La0.5Bi0.5Al0.25Sc0.75O3/BiAl0.5Y0.5O3 on GdScO3(001) by an ML model of a dielectric-dependent hybrid with spin–orbit coupling (remark: this method failed a lab check) -> CBM of the second layer relative to the first layer -0.35 eV
Ti₂BaSe₅ (space group P3̄m1, no. 164) by ML-HSE06 -> predicted band gap 0.00 eV
Ru₂TiO₆ (space group Cmmm, no. 65), (041) slab by ML-r2SCAN -> surface formation energy 1.23 J/m2
Sr/O-terminated diamond (001) metal-semiconductor junction by ML-r²SCAN with HSE06 band edges (remark: this method failed a lab check) -> Schottky barrier height for electrons 4.10 eV
monoclinic TaAs₂ (201̄) on monoclinic As₂Se₃ (010) by ML-r²SCAN+rVV10 with HSE06 band edges (remark: this method failed a lab check) -> Schottky barrier height for electrons 1.07 eV
In0.25Ga0.75As0.75Sb0.25/In0.5625Al0.4375As on InP(001) by ML-HSE06 with spin–orbit coupling (remark: this method failed a lab check) -> CBM of the second layer relative to the first layer 0.26 eV
amorphous SiO2/HfO2 with an oxide layer of 50% Ag and 50% Li by ML-r2SCAN (remark: a learned potential made the glass; this method failed a lab check; the HfO2 is largely crystalline) -> ΔV_T -1.018 V
YS/AlGaN₂ (101̄0) metal-semiconductor junction by ML-r²SCAN with HSE06 band edges (remark: this method failed a lab check) -> Schottky barrier height for electrons 1.65 eV